Formula	Space group	Functional	E_form [eV/atom]
Ba3In2Ru	Pnma	ML-r²SCAN	-0.27